Approximate values from a learned model (not first-principles results)

When amorphous Sn38Zn31Sb31 oxide is calculated with ML-r²SCAN+rVV10 (remark: a learned potential made the glass), the Young modulus is 109 GPa.
When Hf0.54Mg0.19Zr0.17Si0.1O1.81 glass is calculated with ML-r²SCAN+rVV10 (remark: a learned potential made the glass), the Young modulus is 137 GPa.
We ran ML-r²SCAN+rVV10 on Ge0.62Nb0.21Hf0.17O2.105 glass (remark: a learned potential made the glass) and found that its Young modulus is 60 GPa.
When Fe0.78Hf0.12C0.1 glass is calculated with ML-r²SCAN (remark: a learned potential made the glass; the modulus is about 15% above a fully relaxed glass's), the Young modulus is 141 GPa.
When Co0.6Fe0.14Ta0.05B0.21 glass is calculated with ML-r²SCAN (remark: a learned potential made the glass; the modulus is about 15% above a fully relaxed glass's), the Young modulus is 187 GPa.
We ran ML-r²SCAN+rVV10 on Y0.53Ga0.15Te0.32 glass (remark: a learned potential made the glass) and found that its Young modulus is 54 GPa.
When La0.47C0.53 glass (ρ = 2.471 g/cm³) is calculated with ML-r²SCAN+rVV10 (remark: a learned potential made the glass), the Young modulus is 75 GPa.
We ran ML-r²SCAN+rVV10 on La0.61In0.34Se0.05 glass (remark: a learned potential made the glass) and found that its Young modulus is 38.8 GPa.
We ran ML-r²SCAN+rVV10 on Hf0.62Si0.35La0.03O1.985 glass (remark: a learned potential made the glass) and found that its Young modulus is 108 GPa.
When amorphous Sn40Mg36Ga15Zn9 oxide is calculated with ML-r²SCAN+rVV10 (remark: a learned potential made the glass), the Young modulus is 127 GPa.
We ran ML-r²SCAN+rVV10 on amorphous C73H27 at 2.895 g/cm³ (remark: a learned potential made the glass) and found that its Young modulus is 608 GPa.
When Al0.71B0.22Ca0.07O1.465 glass is calculated with ML-r²SCAN+rVV10 (remark: a learned potential made the glass), the Young modulus is 121 GPa.
We ran ML-r²SCAN on Co0.72Ni0.09P0.19 glass (remark: a learned potential made the glass; the modulus is about 15% above a fully relaxed glass's) and found that its Young modulus is 158 GPa.
When MgLaBOxNy glass (Mg:La:B = 73:14:13, O:N = 90:10) is calculated with ML-r²SCAN+rVV10 (remark: a learned potential made the glass), the Young modulus is 105 GPa.
When ZrYHfOxNy glass (Zr:Y:Hf = 46:35:19, O:N = 71:29) is calculated with ML-r²SCAN+rVV10 (remark: a learned potential made the glass), the Young modulus is 133 GPa.
When amorphous Ge48Te34Ag18 is calculated with ML-r²SCAN+rVV10 (remark: a learned potential made the glass), the Young modulus is 42.6 GPa.
We ran ML-r²SCAN+rVV10 on Te0.87P0.13O2.065 glass (remark: a learned potential made the glass) and found that its Young modulus is 46.7 GPa.
When Ag0.13Se0.53S0.34 glass is calculated with ML-r²SCAN+rVV10 (remark: a learned potential made the glass), the Young modulus is 18.5 GPa.
When non-crystalline Te0.63Ca0.15La0.12P0.1Ox is calculated with ML-r²SCAN+rVV10 (remark: a learned potential made the glass), the Young modulus is 45.8 GPa.
We ran ML-r²SCAN+rVV10 on amorphous Zn59Ge25Al9Ni7 oxide (remark: a learned potential made the glass) and found that its Young modulus is 89 GPa.
We ran ML-r²SCAN+rVV10 on Ge0.07Te0.81Se0.12 glass (remark: a learned potential made the glass) and found that its Young modulus is 18.5 GPa.
When LaAlHfOxNy glass (La:Al:Hf = 50:38:12, O:N = 64:36) is calculated with ML-r²SCAN+rVV10 (remark: a learned potential made the glass), the Young modulus is 99 GPa.
When Si0.85Nb0.15O2.075 glass is calculated with ML-r²SCAN+rVV10 (remark: a learned potential made the glass), the Young modulus is 61 GPa.
When amorphous Zn52Hf33Al15 oxide is calculated with ML-r²SCAN+rVV10 (remark: a learned potential made the glass), the Young modulus is 115 GPa.